Approximate values from a learned model (not simulated directly):

## LaMg6Sr (Imma, orthorhombic)
ML-r2SCAN meta-GGA results
electrical resistivity at 300 K: 40 micro-ohm cm